Formula & Theory & Remark & Electron barrier height [eV] \\
\hline
monolayer MoSi2N4 supported on Hf(10-10) & ML-r2SCAN+rVV10 with HSE06 band edges & this method failed a lab check & 0.0 \\
monolayer BiOCl supported on Ta(100) & ML-r2SCAN+rVV10 with HSE06 band edges & this method failed a lab check & -0.6 \\
monolayer GaTe supported on NiSi2(110) & ML-r2SCAN+rVV10 with HSE06 band edges & this method failed a lab check & 0.9 \\
monolayer MoS2 supported on WSi2(110) & ML-r2SCAN+rVV10 with HSE06 band edges & this method failed a lab check & 0.5 \\
monolayer BiOCl on Ta2Se & ML-r2SCAN+rVV10 with HSE06 band edges & this method failed a lab check & -0.3 \\
monolayer PtS2 on Sn(101) & ML-r2SCAN+rVV10 with HSE06 band edges & this method failed a lab check & 0.8 \\
monolayer α-In2Se3 (tetrahedral In down) supported on Ir(110) & ML-r2SCAN+rVV10 with HSE06 band edges & this method failed a lab check & 0.1 \\
monolayer WSSe (Se side down) supported on Fe(110) & ML-r2SCAN+rVV10 with HSE06 band edges & this method failed a lab check & 0.9 \\
monolayer MoSSe (S side down) supported on Nb2CS2 & ML-r2SCAN+rVV10 with HSE06 band edges & this method failed a lab check & 1.2 \\
monolayer SnSe2 supported on Pd(111) & ML-r2SCAN+rVV10 with HSE06 band edges & this method failed a lab check & 0.2 \\
monolayer antimonene supported on Ga(010) & ML-r2SCAN+rVV10 with HSE06 band edges & this method failed a lab check & 0.8 \\
monolayer MoSSe (Se side down) supported on Tl(0001) & ML-r2SCAN+rVV10 with HSE06 band edges & this method failed a lab check & 0.5 \\